Estimated by a model fitted to DFT

Task: estimate the ML-HSE06 result for C on O's site next to F on O's site in cubic Y2O3 (Ia-3).
Answer: complex binding energy for total charge 0 0.49 eV

Task: estimate the ML-predicted HSE06 result for Y on W's site next to a vacancy of S in bulk 2H-WS2.
Answer: binding energy of the -1 complex 0.56 eV

Q: What does surrogate HSE06 give for Fe at an interstitial site adjacent to a single In atom replacing Ti in rutile TiO2?
A: The binding energy of the pair in charge state +2 is 0.34 eV.

Q: What does estimated HSE06 give for substitutional gallium on the zirconium sublattice paired with interstitial nickel in baddeleyite (ZrO2)?
A: The binding energy (positive if they attract) (Ga_Zr(0) + Ni_i(+3) → Ga_Zr–Ni_i(+3)) is 1.05 eV.

Q: What does surrogate HSE06 give for the Au_C-B_C complex in 3C-SiC?
A: The pair binding energy (Au_C(0) + B_C(-1) → Au_C–B_C(-1)) is 0.68 eV.

Q: What does surrogate HSE give for a defect pair of As at a substitutional site and a vanadium interstitial in diamond (carbon)?
A: The binding energy (positive if they attract) (As_C(+1) + vanadium_i(+2) → As_C–vanadium_i(+3)) is -1.58 eV.

Task: estimate the estimated HSE06 result for a single Cr interstitial immediately neighbouring Ca substituting for Si in β-Si3N4 (P63/m).
Answer: binding energy (positive if they attract) (Fermi level at mid-gap) 1.95 eV

Q: What does surrogate HSE06 give for a complex of one Hf atom in place of a host Sn atom and H at an interstitial site at nearest-neighbour separation in rutile SnO2?
A: The binding energy (positive if they attract) (Fermi level at the conduction band's bottom) is 0.15 eV.

Task: estimate the ML-predicted HSE06 result for B on Si's site next to interstitial N in silicon.
Answer: charge-conserving binding energy for B_Si(-1) + N_i(+1) → B_Si–N_i(0) 1.24 eV

Q: What does ML-HSE06 give for a complex of F at a site normally held by O and Ag on the Ga sublattice at nearest-neighbour separation in beta-Ga2O3?
A: The binding energy (positive if they attract) (Ag_Ga(-2) + F_O(+1) → Ag_Ga–F_O(-1)) is 1.5 eV.

Task: estimate the ML-predicted HSE06 result for W on In's site next to interstitial Be in zinc-blende InP (F-43m).
Answer: binding energy (positive if they attract) (Fermi level at the conduction band's bottom) 0.92 eV

Task: estimate the ML-predicted HSE06 result for a complex of a single C atom replacing N and the Hf-on-Ga substitution at nearest-neighbour separation in wurtzite GaN (P63mc).
Answer: complex binding energy with E_F at the conduction band's bottom 0.5 eV

Q: What does surrogate HSE06 give for a complex of the Cu-on-In substitution and O at an interstitial site at nearest-neighbour separation in bixbyite In2O3 (Ia-3)?
A: The fixed-charge binding energy (q = 0) is 1.41 eV.

Task: estimate the estimated HSE06 result for a complex of a Cl atom occupying a Sb site and the Ga vacancy in zinc-blende GaSb.
Answer: complex binding energy, Cl_Sb(+2) + v_Ga(-2) → Cl_Sb–v_Ga(0) 1.8 eV

Task: estimate the ML-estimated HSE06 result for Cl at an interstitial site next to a single Fe atom replacing Al in α-Al2O3.
Answer: binding energy of the pair in charge state 0 0.94 eV

Q: What does estimated HSE06 give for one Ge atom in place of a host Al atom directly beside the Mn_i defect in wurtzite AlN?
A: The binding energy (positive if they attract) (Ge_Al(+1) + Mn_i(+1) → Ge_Al–Mn_i(+2)) is -0.45 eV.